| Crystal | Space group | Case | Functional | Lattice contribution to the thermal conductivity at 300 K (directional average, single isotope per element, r2SCAN + BTE) [W m-1 K-1] |
|---|---|---|---|---|
| monoclinic Rb4KSiBiAs2 | P2_1/m | temperature: 300 | ML-r²SCAN | 0.321 |
| orthorhombic Cs2ZnZrO4 | Fddd | - | ML-r2SCAN+rVV10 | 1.05 |
| monoclinic lithium metaplumbate | C2/m | temperature: 300 | ML-r²SCAN | 1.76 |
| orthorhombic Cs2PtTe2 | Immm | temperature: 300 | ML-r²SCAN | 1.54 |